Within ML-r2SCAN, PdSn4 on AlAs(001) is found to have an interfacial energy per unit area (γ_int) of 0.71 J/m^2. ZrZn on ZnSe(001) was studied in ML-r2SCAN, where its interfacial energy per unit area (γ_int) equals 0.04 J/m^2. a ZrN/c-BN(110) Schottky junction was studied in ML-r2SCAN, where its interfacial energy per unit area (γ_int) equals 3.66 J/m^2. an YSe/ZnTe(110) Schottky junction was studied in ML-r2SCAN, where its interfacial energy per unit area (γ_int) equals -0.35 J/m^2. RuSb on H-terminated diamond(111) was studied in ML-r2SCAN, where its interfacial energy per unit area (γ_int) equals -0.24 J/m^2. Within ML-r2SCAN, TiCo3 on SiGe(001) is found to have an interfacial energy per unit area (γ_int) of 0.67 J/m^2. a Sm/c-BN(110) Schottky junction was studied in ML-r2SCAN, where its interfacial energy per unit area (γ_int) equals 1.48 J/m^2. Within ML-r2SCAN, an YRh/ZnO(10-10) Schottky junction is found to have an interfacial energy per unit area (γ_int) of -2.55 J/m^2. a TaC/O-terminated diamond(110) Schottky junction was studied in ML-r2SCAN, where its interfacial energy per unit area (γ_int) equals -0.86 J/m^2. Within ML-r2SCAN, HfRh3 on Ga2AsSb(110) is found to have an interfacial energy per unit area (γ_int) of 0.30 J/m^2. Within ML-r2SCAN, a Hf2Ga/CdTe(110) Schottky junction is found to have an interfacial energy per unit area (γ_int) of 0.54 J/m^2. a MgCu2/Si(110) Schottky junction was studied in ML-r2SCAN, where its interfacial energy per unit area (γ_int) equals 0.71 J/m^2.